# Neural-network predictions for real and hypothetical materials

- amorphous 54La<sub>2</sub>O<sub>3</sub>–46Al<sub>2</sub>O<sub>3</sub> (mol%): ML-r2SCAN+rVV10 (remark: a learned potential made the glass) formation energy E<sub>f</sub> -3.5 eV atom⁻¹
- Mo<sub>52</sub>Sc<sub>48</sub> metallic glass (mass density 2.471 g cm⁻³): ML-r2SCAN+rVV10 (remark: a learned potential made the glass) formation energy E<sub>f</sub> 0.3 eV atom⁻¹
- amorphous Si80Al20 oxynitride with 37% N: ML-r2SCAN+rVV10 (remark: a learned potential made the glass) formation energy E<sub>f</sub> -2.2 eV atom⁻¹
- amorphous 82.2Al<sub>2</sub>O<sub>3</sub>–13.1MgO–4.7Y<sub>2</sub>O<sub>3</sub> (mol%): ML-r2SCAN+rVV10 (remark: a learned potential made the glass) formation energy E<sub>f</sub> -3.2 eV atom⁻¹
- a-Ge<sub>13</sub>S<sub>51</sub>Lu<sub>36</sub>: ML-r2SCAN+rVV10 (remark: a learned potential made the glass) formation energy E<sub>f</sub> -1.6 eV atom⁻¹
- a-Si<sub>48</sub>H<sub>52</sub> (mass density 1.679 g cm⁻³): ML-r2SCAN+rVV10 (remark: a learned potential made the glass) formation energy E<sub>f</sub> 0.1 eV atom⁻¹
- amorphous Nb53Zr24P23 oxide: ML-r2SCAN+rVV10 (remark: a learned potential made the glass) formation energy E<sub>f</sub> -2.9 eV atom⁻¹
- Co<sub>75</sub>B<sub>19</sub>Fe<sub>6</sub> metallic glass: ML-r2SCAN (remark: a learned potential made the glass) formation energy E<sub>f</sub> 0.0 eV atom⁻¹
- amorphous Fe69B27Cr4: ML-r2SCAN (remark: a learned potential made the glass) formation energy E<sub>f</sub> 0.0 eV atom⁻¹
- amorphous Mg57W26B17: ML-r2SCAN (remark: a learned potential made the glass) formation energy E<sub>f</sub> 0.2 eV atom⁻¹
- amorphous 61.1GeO<sub>2</sub>–21.1WO<sub>3</sub>–12.6ZrO<sub>2</sub>–5.3Nb<sub>2</sub>O<sub>5</sub> (mol%): ML-r2SCAN+rVV10 (remark: a learned potential made the glass) formation energy E<sub>f</sub> -2.1 eV atom⁻¹
- Al<sub>66</sub>Zr<sub>15</sub>B<sub>19</sub> metallic glass: ML-r2SCAN (remark: a learned potential made the glass) formation energy E<sub>f</sub> -0.1 eV atom⁻¹
- amorphous 60GeO<sub>2</sub>–40SiO<sub>2</sub> (mol%): ML-r2SCAN+rVV10 (remark: a learned potential made the glass) formation energy E<sub>f</sub> -2.2 eV atom⁻¹
- a-Al<sub>86</sub>H<sub>14</sub> (mass density 1.986 g cm⁻³): ML-r2SCAN+rVV10 (remark: a learned potential made the glass) formation energy E<sub>f</sub> 0.1 eV atom⁻¹
- amorphous B81C19 at 1.972 g/cm³: ML-r2SCAN+rVV10 (remark: a learned potential made the glass) formation energy E<sub>f</sub> 0.3 eV atom⁻¹
- amorphous Fe55Ta16P22W7: ML-r2SCAN (remark: a learned potential made the glass) formation energy E<sub>f</sub> -0.1 eV atom⁻¹
- amorphous Zn59Ta29Na8Fe4 oxide: ML-r2SCAN+rVV10 (remark: a learned potential made the glass) formation energy E<sub>f</sub> -2.2 eV atom⁻¹
- a-Si<sub>27</sub>Se<sub>54</sub>Te<sub>19</sub>: ML-r2SCAN+rVV10 (remark: a learned potential made the glass) formation energy E<sub>f</sub> -0.3 eV atom⁻¹
- amorphous Zr53Hf16Ni16La15 oxynitride with 37% N: ML-r2SCAN+rVV10 (remark: a learned potential made the glass) formation energy E<sub>f</sub> -2.7 eV atom⁻¹
- As<sub>12</sub>W<sub>88</sub> metallic glass: ML-r2SCAN+rVV10 (remark: a learned potential made the glass) formation energy E<sub>f</sub> 0.4 eV atom⁻¹
- amorphous Si65La20As15 oxide: ML-r2SCAN+rVV10 (remark: a learned potential made the glass) formation energy E<sub>f</sub> -2.9 eV atom⁻¹
- a-Sb<sub>10</sub>Te<sub>70</sub>S<sub>20</sub>: ML-r2SCAN+rVV10 (remark: a learned potential made the glass) formation energy E<sub>f</sub> 0.1 eV atom⁻¹
- Ni<sub>69</sub>Ta<sub>24</sub>Mg<sub>7</sub> metallic glass: ML-r2SCAN (remark: a learned potential made the glass) formation energy E<sub>f</sub> -0.1 eV atom⁻¹
- a-Ge<sub>53</sub>Bi<sub>10</sub>Te<sub>37</sub>: ML-r2SCAN+rVV10 (remark: a learned potential made the glass) formation energy E<sub>f</sub> 0.1 eV atom⁻¹